These calculated values have been blurred a little, so none is exact

crystal  symmetry  system  functional  remark  result
hexagonal La2O3  -  Hf on La's site next to interstitial O  approximate HSE06  -  energy lowering upon pairing, Hf_La(+1) + O_i(-2) → Hf_La–O_i(-1) 1.24 eV
wurtzite AlN  -  gallium replacing an aluminum atom paired with a V_Al vacancy  approximate HSE06  Ga_Al–v_Al can rearrange into a lower defect  -2/-3 level below the conduction band minimum 2.54 eV
WS2  P63/mmc  diffusing Ag interstitials with charge +1, bulk 2H  approximate HSE06  -  migration barrier (within the (0 0 1) plane) 0.21 eV
monoclinic ZrO2  -  La on Zr's site next to Sr on Zr's site  approximate HSE06  the host may rearrange around La_Zr–Sr_Zr(0); the host may rearrange around La_Zr(+2); the host may rearrange around Sr_Zr(+2)  binding energy (Fermi level at the host's own trapped hole's level) -0.01 eV